## RhIr$_2$Pd in R-3m
ML-r2SCAN results
resistivity–mean free path product along the best axis: 4.52 ×10⁻¹⁶ Ω m²

## La$_4$RuGa$_3$ in Pmm2
ML-r2SCAN results
resistivity–mean free path product along the best axis: 19.2 ×10⁻¹⁶ Ω m²

## Nb2BAs in P63/mmc
ML-r2SCAN results
resistivity–mean free path product along the best axis: 24.1 ×10⁻¹⁶ Ω m²

## SrLaInIr3 in P-3m1
ML-r2SCAN results
resistivity–mean free path product along the best axis: 16.9 ×10⁻¹⁶ Ω m²

## FeCo$_8$Ni$_3$Pt$_8$ in R3m
ML-r2SCAN results
resistivity–mean free path product along the best axis: 7.8 ×10⁻¹⁶ Ω m²

## TaRuRhPt in Pmmm
ML-r2SCAN results
resistivity–mean free path product along the best axis: 9.5 ×10⁻¹⁶ Ω m²

## Ir$_3$Si$_4$ in P4$_2$/mcm
ML-r2SCAN results
resistivity–mean free path product along the best axis: 14.8 ×10⁻¹⁶ Ω m²

## Ta$_6$NiRh$_5$ in P2$_1$/m
ML-r2SCAN results
resistivity–mean free path product along the best axis: 8.6 ×10⁻¹⁶ Ω m²

## Ba$_3$Pd$_2$Ag in R-3c
ML-r2SCAN results
resistivity–mean free path product along the best axis: 25.7 ×10⁻¹⁶ Ω m²

## Mg$_4$Ag$_3$Zn in R-3m
ML-r2SCAN results
resistivity–mean free path product along the best axis: 10.1 ×10⁻¹⁶ Ω m²

## AuSbSe in Cm
ML-r2SCAN+rVV10 results
resistivity–mean free path product along the best axis: 20.3 ×10⁻¹⁶ Ω m²

## Zr3AlZn2HgAu6 in P-62m
ML-r2SCAN results
resistivity–mean free path product along the best axis: 16.6 ×10⁻¹⁶ Ω m²

## Nb$_6$Si$_6$BIr$_2$C$_4$ in P3m1
ML-r2SCAN results
resistivity–mean free path product along the best axis: 16.6 ×10⁻¹⁶ Ω m²

## YbP$_2$ in P6$_3$/mmc
ML-r2SCAN results
resistivity–mean free path product along the best axis: 23.2 ×10⁻¹⁶ Ω m²

## Pd$_{15}$ZnIn$_4$ in P4/mmm
ML-r2SCAN results
resistivity–mean free path product along the best axis: 10.3 ×10⁻¹⁶ Ω m²

## Ce$_3$Al$_4$Ge$_4$ in Immm
ML-r2SCAN results
resistivity–mean free path product along the best axis: 19.0 ×10⁻¹⁶ Ω m²

## AlInNi in P6$_3$mc
ML-r2SCAN results
resistivity–mean free path product along the best axis: 10.3 ×10⁻¹⁶ Ω m²

## LaZr4Se8 in R-3m
ML-r2SCAN results
resistivity–mean free path product along the best axis: 20.3 ×10⁻¹⁶ Ω m²

## ZrPt$_4$Sn in Cmcm
ML-r2SCAN results
resistivity–mean free path product along the best axis: 17.3 ×10⁻¹⁶ Ω m²

## La6Ag4Ge4N3 in Cmcm
ML-r2SCAN results
resistivity–mean free path product along the best axis: 27.6 ×10⁻¹⁶ Ω m²

## BaAg$_{10}$Zn$_2$ in Fmmm
ML-r2SCAN results
resistivity–mean free path product along the best axis: 14.6 ×10⁻¹⁶ Ω m²

## V$_4$GaSnN$_2$ in P-6m2
ML-r2SCAN results
resistivity–mean free path product along the best axis: 13.3 ×10⁻¹⁶ Ω m²

## Sr$_2$Ir$_3$SeMg$_4$ in Cmc2$_1$
ML-r2SCAN results
resistivity–mean free path product along the best axis: 24.0 ×10⁻¹⁶ Ω m²

## Mo4AgGaCr2 in No. 189
ML-r2SCAN results
resistivity–mean free path product along the best axis: 15.5 ×10⁻¹⁶ Ω m²

## Cs$_3$Ir$_2$Ge$_2$ in I4/mmm
ML-r2SCAN+rVV10 results
resistivity–mean free path product along the best axis: 29.5 ×10⁻¹⁶ Ω m²

## La$_2$Ru$_3$GaGe$_4$ in P-4m2
ML-r2SCAN results
resistivity–mean free path product along the best axis: 13.0 ×10⁻¹⁶ Ω m²

## Zn$_2$Ni$_3$Pt$_3$ in Pmmm
ML-r2SCAN results
resistivity–mean free path product along the best axis: 9.3 ×10⁻¹⁶ Ω m²

## Bi10Ag2SmBSe7 in Cmmm
ML-r2SCAN results
resistivity–mean free path product along the best axis: 33.3 ×10⁻¹⁶ Ω m²

## Hg$_2$Ni$_3$P in R-3m
ML-r2SCAN results
resistivity–mean free path product along the best axis: 9.9 ×10⁻¹⁶ Ω m²

## Ti$_2$PtN in Cmcm
ML-r2SCAN results
resistivity–mean free path product along the best axis: 9.5 ×10⁻¹⁶ Ω m²

## Cu$_2$BTe$_2$As$_8$Se$_{10}$ in C222
ML-r2SCAN+rVV10 results
resistivity–mean free path product along the best axis: 46.5 ×10⁻¹⁶ Ω m²

## La2AlGe2 in C2/m
ML-r2SCAN results
resistivity–mean free path product along the best axis: 39.7 ×10⁻¹⁶ Ω m²